Formula & Theory & Remark & Predicted optical band gap Eg from the Tauc plot [eV] \\
\hline
non-crystalline In-Ti-O-N (cation ratio In:Ti = 73:27, N/(N+O) = 0.48) & ML-r2SCAN with HSE06's shift & a learned potential made the glass; this method failed a lab check & 2.17 \\
non-crystalline PbTaOx (Pb:Ta = 52:48) & ML-r2SCAN with HSE06's shift & a learned potential made the glass; this method failed a lab check & 3.84 \\
non-crystalline titanium lanthanum oxide (La/(Ti+La) = 0.21) & ML-r2SCAN with HSE06's shift & a learned potential made the glass; this method failed a lab check & 4.18 \\
amorphous Si58P42 oxide & ML-r2SCAN with HSE06's shift & a learned potential made the glass; this method failed a lab check & 7.67 \\